| crystal | functional | interface dipole [eV] |
|---|---|---|
| CuAlS$_2$(110) covered by YScO$_3$(100) | ML-r2SCAN+rVV10 | -1.58 |
| CsCl(110) covered by LiBr(110), fit 2 | ML-r2SCAN+rVV10 | 1.30 |